Estimates from a network trained on simulations for possibly hypothetical materials.

ML-r²SCAN on a learned potential's paths gives O vacancy migration in Cs₂PbO₃ (No. 63) (ion charge: -2, path: the easiest) a migration energy ΔEm of 0.51 eV.
ML-HSE06 on a learned potential's paths gives Rb vacancy migration in Rb₂Ho₂B₂TeO₁₀ (No. 14) (ion charge: 1, path: the easiest) a migration energy ΔEm of 0.71 eV.
ML-r²SCAN+rVV10 on a learned potential's paths predicts that migration of the K interstitial in KC₆Se₃BrH₂F₂ (No. 2) (ion charge: 1, path: the easiest) has a migration energy ΔEm of 0.42 eV.
ML-r²SCAN on a learned potential's paths predicts that Li migration by the vacancy mechanism in Li4CuZnGe2 (P-4m2) (path: the easiest) has a migration energy ΔEm of 0.41 eV.
ML-r²SCAN+rVV10 on a learned potential's paths predicts that migration of the Se interstitial in BaLaAuTeSe₂ (No. 63) (path: the easiest) has a migration energy ΔEm of 0.44 eV.
ML-r²SCAN on a learned potential's paths gives Ca migration by the vacancy mechanism in Ca5Si4C4O21 (P-6) (charge: 2, path: the easiest) a migration energy ΔEm of 1.37 eV.
ML-HSE06 on a learned potential's paths predicts that migration of the S interstitial in Li₂Zn₂S₃ (No. 137) (path: the easiest) has a migration energy ΔEm of 0.50 eV.
ML-r²SCAN on a learned potential's paths gives Ag vacancy migration in ZrNb₄Ag₁₄Bi₇Au₁₄ (No. 12) (path: the easiest) a migration energy ΔEm of 0.64 eV.
ML-r²SCAN on a learned potential's paths gives Rh migration by the vacancy mechanism in Co4RhPd (Cmce) (path: the easiest) a migration energy ΔEm of 1.65 eV.
ML-r²SCAN on a learned potential's paths predicts that F migration by the interstitial mechanism in Zn2(PO4)F (C2) (charge: -1, path: the easiest) has a migration energy ΔEm of 0.20 eV.
ML-r²SCAN on a learned potential's paths predicts that Cd vacancy migration in LiMgCdGaO₄ (No. 7) (ion charge: 2, path: the easiest) has a migration energy ΔEm of 0.98 eV.
ML-r²SCAN on a learned potential's paths predicts that Sr migration by the interstitial mechanism in SrAl4S7 (Pmn21) (charge: 2, path: the easiest) has a migration energy ΔEm of 1.41 eV.
ML-HSE06 on a learned potential's paths predicts that I migration by the vacancy mechanism in Co2AgSe3S6I3 (P21/c) (charge: 1, path: the easiest) has a migration energy ΔEm of 1.04 eV.
ML-HSE06 on a learned potential's paths predicts that Y migration by the vacancy mechanism in YPdSb (F-43m) (path: the easiest) has a migration energy ΔEm of 2.11 eV.
ML-HSE06 on a learned potential's paths gives Sc vacancy migration in scandium(III) selenide (No. 166) (ion charge: 3, path: the easiest) a migration energy ΔEm of 1.24 eV.
ML-r²SCAN on a learned potential's paths predicts that Ga vacancy migration in NbGa₂ (No. 191) (path: the easiest) has a migration energy ΔEm of 0.50 eV.
ML-r²SCAN+rVV10 on a learned potential's paths gives migration of the P interstitial in B₂AsP (No. 65) (path: the easiest) a migration energy ΔEm of 0.69 eV.
ML-r²SCAN on a learned potential's paths predicts that Pd migration by the vacancy mechanism in MgAu2Pd2 (P4/nmm) (path: the easiest) has a migration energy ΔEm of 1.00 eV.
ML-HSE06 on a learned potential's paths predicts that O vacancy migration in potassium lutetium double phosphate (No. 11) (ion charge: -2, path: the easiest) has a migration energy ΔEm of 0.55 eV.
ML-r²SCAN on a learned potential's paths predicts that migration of the O interstitial in Ta₄ON₄ (No. 87) (path: the easiest) has a migration energy ΔEm of 1.33 eV.
ML-HSE06 on a learned potential's paths gives Sn vacancy migration in thoreaulite (SnTa₂O₆) (ion charge: 2, path: the easiest) a migration energy ΔEm of 1.44 eV.
ML-r²SCAN+U on a learned potential's paths gives Y vacancy migration in Y₅As₂O₁₂ (No. 5) (ion charge: 3, path: the easiest) a migration energy ΔEm of 2.76 eV.
ML-r²SCAN on a learned potential's paths gives Ga migration by the vacancy mechanism in Ga (Fd-3m) (path: the easiest) a migration energy ΔEm of 0.23 eV.
ML-HSE06 on a learned potential's paths predicts that Li migration by the vacancy mechanism in Li2MgFeO4 (P3112) (charge: 2, path: the easiest) has a migration energy ΔEm of 0.63 eV.